Estimates, from a fitted model

Columns: ML-estimated longitudinal sound velocity v_L [km/s]; ML-estimated thermal conductivity [W/(m K)]; ML-estimated formation enthalpy [eV/atom]; ML-estimated shear modulus [GPa]
Sr3Ge3As2S12 is 4.1 0.98 -1.02 18
P0.04Si0.96 is 8 33.9 -0.05 57
PtAl4La is 5.2 22.2 -0.76 58
Be2SbSe3 is 3.8 3.29 -0.61 22
RbEuCo4As4 (P4/mmm, No. 123) is 3.8 9.2 -0.54 33
LuNi0.97Co0.03Sb is 4.5 3.84 -0.91 62
Ba0.92Ni4Sb6.57Sn5.43 is 4.3 16.6 -0.33 45
TcNaK2I7 is 2.2 0.491 -0.97 5.8
Rh5Ge3 is 5.2 7.0 -0.52 70
B4N is 15 95 -0.45 210
Mg3PrP3 is 6.0 3.23 -1.06 40
Mn2Sb4Ge is 3.8 4.06 -0.17 32
Rb3K2Cl5 is 3.4 2.22 -2.25 8
HgTlPS3 is 2.5 0.50 -0.38 10
Pb2Mg3 (P-3m1, No. 164) is 3.2 11.2 -0.16 16
Ca3Tm4O9 is 5.7 2.47 -3.68 67
Ba0.42Ni4Sb5.4Sn6.6 is 4.3 21.6 -0.27 44
F2 is 2.5 2.33 -0.22 3.5
B2PN is 13 86 -0.72 200
FeAlGd3S7 is 4.6 1.26 -1.86 31
Nd0.92Gd0.08 is 2.8 7.8 -0.05 17
BNO4 is 4.4 6.0 -0.99 14
CoTiP is 7.7 11.1 -1.11 120
Cs2Fe2Co3Br14 is 2.4 0.89 -1.00 6.6
PbZnSr2O5 is 4.9 1.89 -2.17 47
K2MgSc0.2Lu0.8F7 is 5.0 1.97 -3.80 29
NbNaK2S4 is 3.5 1.06 -1.35 9
Ge2BSe is 4.3 24.2 -0.21 32
CaRb3Sb13 is 2.7 0.85 -0.31 12
Nb10Ge6B is 6.3 14.3 -0.56 110
AlMoTi3N is 7.5 6.1 -0.90 100
SnSrSb2 is 3.2 2.08 -0.56 17